About these data: all values are estimated by a machine-learned model of the named method and are neither calculated nor measured. Some random noise has been added.

Applied to Zr-terminated Zr₂SnC (0001) (211 MAX type) coated with Pb (111), with 1.14 ML of hydrogen at the boundary (remark: this method has passed no lab check, and failed one on pairs that react), estimated r2SCAN+rVV10 gives the interfacial work of separation (both surfaces relaxed, impurity retained by the one that binds it more strongly) as 0.5 J/m2.
With estimated HSE06, the E_b for neutral defects (energy released on pairing) for Pd_Hf–Vac_O in HfO2 (No. 29) is about 5.0 eV.
For a-Ca₀.₈Ge₀.₂O₁.₂ on SiGe (001) with one molybdenum atom in an interstitial position at the interface (remark: an idealized interface; a learned potential made the glass), the dopant segregation energy (best interface site relative to the semiconductor interior, negative if the interface is preferred) expected from estimated r²SCAN is about -0.3 eV.
With the estimated HSE06 functional, the pairing energy for neutral defects (positive if bound) for a vacancy of Cu next to Si on Cu's site in Cu2O (Pn-3m) works out to 2.59 eV.
Modelling the SbV complex in diamond cubic silicon (Fd-3m) after capturing one chlorine atom in an interstitial position with estimated HSE06, one finds that the sequential binding energy (energy with which the preformed neutral cluster holds one further neutral interstitial) is about 3.6 eV.
For a system consisting of germanium at the titanium position next to a ruthenium interstitial defect in rutile (titanium dioxide), the estimated HSE06 binding energy (energy released on pairing) for neutral pair from neutral constituents is 0.5 eV.
For the H$_{\mathrm{i}}$-F$_{\mathrm{O}}$ complex in beta-Ga$_{2}$O$_{3}$ (C2/m), the E$_{bind}$ (positive = bound) for neutral pair from neutral constituents at the estimated HSE06 level of theory is 0.1 eV.
For the gold-rhenium pair (Au_i–Re_Ti) in rutile titania, the estimated HSE06 binding energy of the complex (neutral pair from neutral constituents, isolated defects minus complex) is 0.3 eV.
Estimated r²SCAN predicts the solute segregation energy (energy with the dopant at its preferred interface site less that with it in the semiconductor) for the gallium-on-Si substitution at the buried interface of CuAl-covered Si (001) (remark: an idealized interface) to be -0.7 eV.
The entry for the ErAs (rock salt)/Si (001) heterointerface hosting substitutional gallium (remark: an idealized interface) records the estimated r²SCAN interface segregation energy (lowest-energy interface site minus semiconductor bulk site) as about -0.8 eV.
Method: estimated HSE06; property: binding energy for neutral pair from neutral constituents (isolated defects minus complex); structure: the Si-Cu pair (Si_{O}–Cu_{i}) in rutile GeO2; value: 2.1 eV.
Estimated r²SCAN | boron occupying one Si site at an interface site in the PtSn (relaxed from COD 1539840)/Si (111) stack (remark: an idealized interface) | interface segregation energy | about -0.7 eV
The segregation energy (final minus initial energy as the dopant leaves the semiconductor interior for the best interface site) for one fluorine atom in an interstitial position at the interface of GdSi on SiGe (001) (remark: an idealized interface), according to estimated r²SCAN, is -3.13 eV.
The relaxed film-substrate work of separation that estimated r2SCAN+rVV10 assigns to Fe (110) on Sn-terminated Zr₂SnC (0001) (211 MAX type) with 12.4 atoms of manganese per square nanometre trapped beneath the film (remark: this method has passed no lab check, and failed one on pairs that react) is about 3.5 J/m2.
Within the estimated r²SCAN approximation, the minimum segregation energy (interface minus semiconductor interior, at the most favourable site) for one tellurium atom in place of a host Si atom sitting between the Ta₅B₆ film and the Si (110) surface (remark: an idealized interface) takes the value -2.0 eV.
